Ba2CaAs2 [Cmc21, No. 36] by ML-r²SCAN and r²SCAN+rVV10 -> electronic permittivity 7.2
TaCoIrAl (110) [F-43m, No. 216] by ML-DFT (r2SCAN) -> surface energy 2.6 J/m²